Machine-learning estimates for real and hypothetical materials.

Nb2SnLa (Immm, No. 71)
functional: ML-DFT (r2SCAN)
plasma frequency ω_p: 3.5 eV

Y4Rh3Cu (P4/mmm)
functional: ML-DFT (r2SCAN)
plasma frequency ω_p: 4.7 eV

MoTi3C4 (R-3m, No. 166)
functional: ML-DFT (r2SCAN)
plasma frequency ω_p: 3.8 eV

AuAgCa2 (Amm2, No. 38)
functional: ML-DFT (r2SCAN)
plasma frequency ω_p: 4.9 eV

Sr3TiHf2As6 (C2/m)
functional: ML-r2SCAN+rVV10
plasma frequency ω_p: 1.9 eV

AuPdSrBa (P4/mmm, No. 123)
functional: ML-DFT (r2SCAN)
plasma frequency ω_p: 4.3 eV

Al4Pd4Ca3 (I-43m, No. 217)
functional: ML-DFT (r2SCAN)
plasma frequency ω_p: 3.2 eV

In7Ni4Y3 (C2/m, No. 12)
functional: ML-DFT (r2SCAN)
plasma frequency ω_p: 3.4 eV

Sn7Zr2Ca3 (Cmmm, No. 65)
functional: ML-DFT (r2SCAN)
plasma frequency ω_p: 3.3 eV

Co4Cr2Tm3S16 (P422, No. 89)
functional: ML-DFT (r2SCAN)
plasma frequency ω_p: 1.0 eV

GaMgYbGe2 (P3m1, No. 156)
functional: ML-DFT (r2SCAN)
plasma frequency ω_p: 1.9 eV

Gd3Fe2Ge7 (Cmmm)
functional: ML-DFT (r2SCAN)
plasma frequency ω_p: 2.7 eV

SnAu3Ca2 (Fmmm, No. 69)
functional: ML-DFT (r2SCAN)
plasma frequency ω_p: 4.4 eV

GaPdPtBa (R3m, No. 160)
functional: ML-DFT (r2SCAN)
plasma frequency ω_p: 4.5 eV

InAg5Mg2 (Pbam, No. 55)
functional: ML-DFT (r2SCAN)
plasma frequency ω_p: 7.3 eV

Y6Bi3P2Se (C2/m)
functional: ML-DFT (r2SCAN)
plasma frequency ω_p: 2.9 eV